Properties predicted by machine learning for real and hypothetical materials:

Calculations on the tetragonal CdZnTe$_2$(100) [zincblende (110)]/cubic AlSb(110) heterojunction with ML-r2SCAN+rVV10 with HSE06 band edges yield a valence-band offset (film minus the substrate) of -0.4 eV.

Calculations on a dilute O solute on Se's site in Se (space group P63/mmc) with ML-r2SCAN+rVV10 yield an impurity solution energy relative to its pure element of 0.3 eV.

With ML-r²SCAN, we obtain for a neutral Ag vacancy (VAg) in Ag$_7$Zn$_3$Ga$_2$ (space group Fmmm) (silver-rich environment) an energy of formation of 0.3 eV.

With an ML model of the study of adsorption in HSE06+D4 (starting from r2SCAN's structures), we obtain for the (103) surface of TiAu3Al2 (space group P4/mmm) a fluorine adsorption energy E$_{ads}$ at the HSE06-D4 level of -1.9 eV.